Nb₃Se₄Ti₂ [#156] by ML-HSE06 hybrid DFT → predicted band gap 0.00 eV
I4̄2m Cu₂ZnGeS₄(001) covered by Fm3̄m RbI(100) by ML-r²SCAN+rVV10 (remark: this method failed a lab check) → work of separation 0.38 J/m²
junction between PbSnO₃ and SrZrO₃, pseudomorphic on YInO₃(001) by an ML model of a dielectric-dependent hybrid with spin–orbit coupling (remark: this method failed a lab check) → hole barrier from the first layer into the second 0.97 eV
Al₅C₃As [#194], vacant Al site, in the growth limit that most favours this defect by ML-r²SCAN with HSE06 band edges (remark: further charges may be stable) → formation energy with Fermi level in mid gap 2.90 eV
(112̄)-oriented Na₃AlO₃ surface [#2], from the bulk band edges by ML-r²SCAN+U → ionization potential 4.58 eV
Sr₂La₂O₅ [#64] by ML-r²SCAN+rVV10 → bulk modulus 112 GPa
CaDyScTe₄ [#62] by ML-r2SCAN meta-GGA → formation energy -1.65 eV per atom
NbPd₂Pt [#59], neutral vacant Nb site, Nb-rich conditions by ML-r2SCAN meta-GGA → formation energy 3.01 eV
R3̄m Sr₃P₂O₈(0001) covered by Fm3̄m CaO(100) by ML-r²SCAN+rVV10 (remark: this method failed a lab check) → work of separation 0.62 J/m²
junction between In₀.₁₈₇₅Al₀.₁₂₅Ga₀.₆₈₇₅As and InGaAs (56.25% In), pseudomorphic on GaAs(001) by ML-HSE06 with spin–orbit coupling (remark: this method failed a lab check) → electron barrier from the first layer into the second -0.35 eV
Im-3m Li(110) on P-3m1 BaMg2P2(0001) by ML-r²SCAN+rVV10 (remark: this method failed a lab check) → work of separation 1.00 J/m²
SrS [#160], vacant S site, in the growth limit that most favours this defect by ML-r²SCAN with HSE06 band edges (remark: further charges may be stable) → formation energy with Fermi level in mid gap -0.76 eV
RbLiPoCl₃F₃ [#225] by ML-r²SCAN+rVV10 → formation energy -2.18 eV per atom
a-B₀.₈Mg₀.₂O₁.₂N₀.₁₃ on top of 4H-SiC by ML-r²SCAN with hybrid band edges (remark: a learned potential made the glass; this method failed a lab check) → electron barrier 2.77 eV
Pb on ZnO(0001) by ML-r²SCAN with HSE06 band edges (remark: this method failed a lab check) → electron barrier -0.36 eV
Y₈PtGa₄Se₃ [#166] by ML-r²SCAN+rVV10 → plasma frequency 2.16 eV
Pt(100)/ML MoS₂ junction by ML-r²SCAN+rVV10 → unrelaxed work of separation 1.68 J/m²
F4̄3m BAs(110)/P3₁21 AlAsO₄(011̄2) interface by ML-r²SCAN+rVV10 with HSE06 band edges → valence offset (film less substrate) 3.88 eV
Mg₃Sn₂IrPd₁₅ [#1] by ML-r2SCAN meta-GGA → resistivity at 300 K 28.7 μΩ cm
Hf₃Rh₅ contact to diamond(110) by ML-r²SCAN with HSE06 band edges (remark: this method failed a lab check) → electron barrier 4.30 eV
Ba₁₂Si₂Ge₃O₂₂ [#33], Ba interstitial, in the growth limit that most favours this defect by ML-r²SCAN with HSE06 band edges (remark: further charges may be stable) → formation energy with Fermi level in mid gap 3.29 eV
amorphous Ta50Bi28W22 oxide by ML-r²SCAN with HSE06's shift (remark: a learned potential made the glass; this method failed a lab check) → predicted Tauc gap 4.03 eV
(202̄1)-oriented CsCe₆O₁₂ surface [#164] by ML-r²SCAN+rVV10 → surface energy 0.87 J/m²
K6AlO3 [C2/m], (101) surface by ML-r2SCAN meta-GGA → surface energy 0.13 J/m²